Estimates, from a fitted model

Columns: ML-estimated dielectric constant; ML-estimated heat of formation [eV/atom]; ML-estimated Debye temperature Θ_D [K]; ML-estimated thermal conductivity [W/m·K]
Ta₉Al₂Ga₆N₂₃: 34.0 -0.97 490 5.6
Sr0.5Ca0.5MnN3: 15.1 -0.50 420 3.87
KPH₂SeO₃: 6.7 -1.65 270 1.01
SrTiSi₂O₇: 10.5 -3.26 550 2.50
NaBaVO4 (space group Cmcm): 11.2 -2.79 340 2.06
Ba₂CO₃: 12.2 -2.58 240 1.86
Mg₀.₉₆Fe₀.₀₄WO₄: 12.8 -2.60 460 4.25
Gd2AlCoO6: 17.4 -3.15 520 3.97